Machine-learning estimates, not calculations

## hexagonal Na$_3$Sb(0001)/monoclinic Te$_2$O$_5$(001) junction
ML-predicted r2SCAN+rVV10 results
work of separation: 1.6 J/m^2

## P213 PtAl(110) on I-42d CdSnP2(110)
ML-predicted r2SCAN+rVV10 results
remark: this method failed a lab check: work of separation
work of separation: 1.9 J/m^2

## skutterudite CoSb$_3$(110)/half-Heusler YNiSb(110) junction
ML-predicted r2SCAN+rVV10 results
work of separation: 2.1 J/m^2

## spinel MgIn$_2$S$_4$(100)/cubic SrTiO$_3$(100) junction
ML-predicted r2SCAN+rVV10 results
work of separation: 0.6 J/m^2